ML-HSE06 predicts that monoclinic CaIrO₄ in P2₁/c has an average electron effective mass of 1.41 m_e.

ML-r2SCAN predicts that CsBa2PaO5 in Immm has an average electron effective mass of 1.93 m_e.